Estimates from a network trained on simulations for known or invented materials (not simulated directly)

Calculations on monoclinic Cs5 Np1 S6 [C2/m] with ML-r2SCAN+rVV10 yield a predicted electronic band gap of 0.73 eV. Calculations on Co (0001) [P6$_3$/mmc] deposited on ThRh$_3$ (111) [Pm$\bar{3}$m] with ML-r2SCAN+rVV10 (remark: this method failed a lab check) yield a W$_{sep}$ of 3.99 J/m^2. Calculations on rhombohedral Ac1 Cd1 I1 Pb1 [R$\bar{3}$m] with ML-r2SCAN+rVV10 yield a predicted electronic band gap of 0.27 eV. Calculations on the (0001) surface of BaCd2TeIrOs3 [P3] with ML-DFT (r2SCAN) yield a work function of 2.18 eV. Calculations on Pnma TiSi(110) on Imma Zn2SnO4(010) [spinel (110)], fit 3 with ML-r2SCAN+rVV10 (remark: this method failed a lab check) yield a W$_{sep}$ of 2.94 J/m^2. With ML-r2SCAN+U, we obtain for monoclinic Al6 Co1 Mo9 O43 P2 [P2$_1$] an E$_{form}$ of -2.28 eV/atom. Calculations on TlFeTe2 [C2/c] with ML-DFT (r2SCAN) yield a bulk modulus B of 17.5 GPa. Calculations on orthorhombic Co1 O8 V3 [Iba2] with ML-r2SCAN+U yield an E$_{form}$ of -2.18 eV/atom. With ML-DFT (r2SCAN), we obtain for YErIr8B2 [P6/mmm] an E$_{form}$ of -0.61 eV/atom. With ML-r2SCAN+U, we obtain for Ni2HgV3(PO4)6 [P1] an effective mass (holes) of 21.3 m₀. With ML-r2SCAN+rVV10, we obtain for Aea2 Si2CN4(100) on Fm-3m Co2FeSi(110) (remark: this method failed a lab check) a W$_{sep}$ of 1.80 J/m^2. With ML-DFT (r2SCAN), we obtain for amorphous Si-Al-Sc-O (cation ratio Si:Al:Sc = 72:20:8) (remark: a learned potential made the glass) an energy of formation of -2.99 eV/atom.